Cs₂ThScMo₃RhO₁₅ (Imm2, orthorhombic)
functional: ML-r²SCANh
static dielectric constant κ: 11.7

Co₂Ta₃O₈ (C2/m, monoclinic)
functional: ML-r²SCAN+U, with HSE06's ε∞
static dielectric constant κ: 18.3

Cu₂Al₂O₅ (Ima2, orthorhombic)
functional: ML-r2SCAN
static dielectric constant κ: 11.4

TiGe(SO₄)₃ (R3c, rhombohedral)
functional: ML-r²SCAN+U and HSE06
static dielectric constant κ: 13.1

Cs₅Sc₉SnO₁₇ (P1̄, triclinic)
functional: ML-r²SCANh
static dielectric constant κ: 15.3

AgBi₅O₈ (P2₁, monoclinic)
functional: ML-r²SCAN and r²SCAN+rVV10
static dielectric constant κ: 26.8

Ga₃Al₂N₅ (P3m1, trigonal)
functional: ML-r2SCAN
static dielectric constant κ: 9.0

K3La(AsO4)2 (P21)
functional: ML-r2SCAN
static dielectric constant κ: 10.5

Cd₂Nb₂O₇ (C2/m, monoclinic)
functional: ML-r²SCANh
static dielectric constant κ: 12.1

Zn2SnSiN4 (Pc)
functional: ML-r²SCANh
static dielectric constant κ: 9.9

Fe(NH₃)₂PO₄ (P2₁/c, monoclinic)
functional: ML-r²SCAN+U and HSE06
static dielectric constant κ: 7.0

MnVGaGeSe₈ (P1̄, triclinic)
functional: ML-r2SCAN
static dielectric constant κ: 18.7

BiScTeO₆ (P3̄1c, trigonal)
functional: ML-r2SCAN
static dielectric constant κ: 29.3

AgLa₂ReO₆ (P2₁/c, monoclinic)
functional: ML-r²SCAN and HSE06
static dielectric constant κ: 22.4

Mg₂CdIO₆ (R3, rhombohedral)
functional: ML-r2SCAN
static dielectric constant κ: 12.7

Sr₂₄MnNbW₆N₃₂ (Cm, monoclinic)
functional: ML-r2SCAN
static dielectric constant κ: 13.5